Machine-learning estimates for possibly hypothetical materials (not first-principles results)

compound & method & remark & formation energy E_f [eV/atom] \\
\hline
amorphous germanium zinc gallium oxide (Ge₀.₃₇Zn₀.₃₅Ga₀.₂₈O₁.₅₁) & ML-r2SCAN+rVV10 & a learned potential made the glass & -1.77 \\
amorphous Zr49La33Bi18 oxide & ML-r2SCAN+rVV10 & a learned potential made the glass & -3.31 \\
amorphous boron silicon titanium oxide (B₀.₅₄Si₀.₂₄Ti₀.₂₂O₁.₇₃) & ML-r2SCAN+rVV10 & a learned potential made the glass & -2.79 \\
amorphous aluminum lanthanum hafnium zirconium oxide (Al₀.₃₄La₀.₃₁Hf₀.₃Zr₀.₀₅O₁.₆₇₅) & ML-r2SCAN+rVV10 & a learned potential made the glass & -3.60 \\
amorphous calcium niobium titanium germanium oxide (Ca₀.₄₄Nb₀.₂₉Ti₀.₂Ge₀.₀₇O₁.₇₀₅) & ML-r2SCAN+rVV10 & a learned potential made the glass & -3.10 \\
amorphous Sb52As16Se32 & ML-r2SCAN+rVV10 & a learned potential made the glass & -0.02 \\
amorphous lanthanum scandium niobium oxide (La₀.₃₈Sc₀.₃₃Nb₀.₂₉O₁.₇₉) & ML-r2SCAN+rVV10 & a learned potential made the glass & -3.52 \\
a-Ge-Se-As-Sn (31 at.% Se, 21 at.% As and 10 at.% Sn, balance Ge) & ML-r2SCAN+rVV10 & a learned potential made the glass & -0.06 \\
a-Zr-Bi-O (cation ratio Zr:Bi = 85:15) & ML-r2SCAN+rVV10 & a learned potential made the glass & -3.37 \\
Ca-Fe-B amorphous alloy (19 at.% Fe and 7 at.% B, balance Ca) & ML-r2SCAN & a learned potential made the glass & 0.10 \\
amorphous zirconium magnesium boron silicon oxide (Zr₀.₅₂Mg₀.₂₁B₀.₁₄Si₀.₁₃O₁.₇₂) & ML-r2SCAN+rVV10 & a learned potential made the glass & -3.30 \\
Co-B-Zr-W amorphous alloy (20 at.% B, 16 at.% Zr and 11 at.% W, balance Co) & ML-r2SCAN & a learned potential made the glass & -0.06 \\
amorphous Fe57B26Co17 & ML-r2SCAN & a learned potential made the glass & -0.01 \\
amorphous hafnium silicon tantalum titanium oxide (Hf₀.₆₅Si₀.₂₂Ta₀.₀₇Ti₀.₀₆O₂.₀₃₅) & ML-r2SCAN+rVV10 & a learned potential made the glass & -3.46 \\
a-Si-Te-Sb-Ge (29 at.% Te, 28 at.% Sb and 5 at.% Ge, balance Si) & ML-r2SCAN+rVV10 & a learned potential made the glass & 0.10 \\
amorphous hafnium lanthanum aluminum oxide (Hf₀.₆₅La₀.₂₃Al₀.₁₂O₁.₈₂₅) & ML-r2SCAN+rVV10 & a learned potential made the glass & -3.71 \\
amorphous Ta63Al30Y7 oxynitride with 30% N & ML-r2SCAN+rVV10 & a learned potential made the glass & -2.56 \\
a-W-H-C-Ni (24 at.% H, 10 at.% C and 5 at.% Ni, balance W, density 2.295 g/cm³) & ML-r2SCAN+rVV10 & a learned potential made the glass & 0.39 \\
amorphous hafnium lanthanum scandium silicon oxide (Hf₀.₆₂La₀.₁₈Sc₀.₁₄Si₀.₀₆O₁.₈₄) & ML-r2SCAN+rVV10 & a learned potential made the glass & -3.73 \\
a-Si₁₉.₈B₁₉O₄₇.₁N₁₄.₁ & ML-r2SCAN+rVV10 & a learned potential made the glass & -2.28 \\
a-Ti-Hf-Bi-O (cation ratio Ti:Hf:Bi = 77:13:10) & ML-r2SCAN+rVV10 & a learned potential made the glass & -3.21 \\
amorphous Hf71Y24Ni5 oxide & ML-r2SCAN+rVV10 & a learned potential made the glass & -3.73 \\
a-Se-In-Te-As (14 at.% In, 11 at.% Te and 6 at.% As, balance Se) & ML-r2SCAN+rVV10 & a learned potential made the glass & -0.15 \\
Co-Sr-W-Pt amorphous alloy (16 at.% Sr, 13 at.% W and 12 at.% Pt, balance Co) & ML-r2SCAN & a learned potential made the glass & 0.12 \\
amorphous Hf47Si28Al25 oxide & ML-r2SCAN+rVV10 & a learned potential made the glass & -3.37 \\
amorphous Si82Co18 oxide & ML-r2SCAN+rVV10 & a learned potential made the glass & -2.82 \\
a-Te-Ge-S (29 at.% Ge and 16 at.% S, balance Te) & ML-r2SCAN+rVV10 & a learned potential made the glass & -0.02 \\
amorphous indium germanium zinc oxide (In₀.₆₆Ge₀.₂₆Zn₀.₀₈O₁.₅₉) & ML-r2SCAN+rVV10 & a learned potential made the glass & -1.77 \\
Mo-B-Hf amorphous alloy (33 at.% B and 6 at.% Hf, balance Mo) & ML-r2SCAN & a learned potential made the glass & -0.07 \\
amorphous Ti58Nb33Ta9 oxide & ML-r2SCAN+rVV10 & a learned potential made the glass & -3.11 \\
amorphous zirconium silicon yttrium hafnium oxide (Zr₀.₄₄Si₀.₂₅Y₀.₂Hf₀.₁₁O₁.₉) & ML-r2SCAN+rVV10 & a learned potential made the glass & -3.54 \\
a-Hf-Ge-S (33 at.% Ge and 20 at.% S, balance Hf) & ML-r2SCAN+rVV10 & a learned potential made the glass & -0.81 \\